A fitted model's guesses.

1. monolayer SnSe on Pd(110): ML-r2SCAN+rVV10 unrelaxed work of separation 3.1 J/m²
2. cobalt (0001)/monolayer zirconium disulfide: ML-r2SCAN+rVV10 unrelaxed work of separation 1.4 J/m²
3. silver (110)/monolayer WSi₂N₄: ML-r2SCAN+rVV10 unrelaxed work of separation 0.4 J/m²
4. monolayer WSe2 on Ga(010): ML-r2SCAN+rVV10 unrelaxed work of separation 0.4 J/m²
5. monolayer ZrS3 on Pd(111): ML-r2SCAN+rVV10 unrelaxed work of separation 1.8 J/m²
6. nickel disilicide (111)/monolayer h-BN: ML-r2SCAN+rVV10 unrelaxed work of separation 0.3 J/m²
7. monolayer BiOCl on TaSe2: ML-r2SCAN+rVV10 unrelaxed work of separation 0.2 J/m²
8. cobalt disilicide (111)/monolayer germanium monosulfide: ML-r2SCAN+rVV10 unrelaxed work of separation 1.2 J/m²
9. arsenic (011̄2)/monolayer WSi₂N₄: ML-r2SCAN+rVV10 unrelaxed work of separation 0.3 J/m²
10. monolayer InSe on TiN(110): ML-r2SCAN+rVV10 unrelaxed work of separation 2.4 J/m²
11. cobalt disilicide (111)/monolayer α-In₂Se₃ (octahedral indium down): ML-r2SCAN+rVV10 unrelaxed work of separation 1.2 J/m²
12. monolayer ZrS3 on Ru(0001): ML-r2SCAN+rVV10 unrelaxed work of separation 3.0 J/m²
13. arsenic (011̄2)/monolayer zirconium triselenide: ML-r2SCAN+rVV10 unrelaxed work of separation 0.4 J/m²
14. copper (110)/monolayer α-In₂Se₃ (octahedral indium down): ML-r2SCAN+rVV10 unrelaxed work of separation 1.4 J/m²
15. nickel (110)/monolayer platinum diselenide: ML-r2SCAN+rVV10 unrelaxed work of separation 1.9 J/m²
16. monolayer TiS3 on TaC(100): ML-r2SCAN+rVV10 unrelaxed work of separation 1.0 J/m²